ML estimates for known or invented materials (not calculations).

When V6Mn7 (R-3m) is calculated with ML-r²SCAN, the minimum unscreened ħω_p over polarizations is 1.9 eV.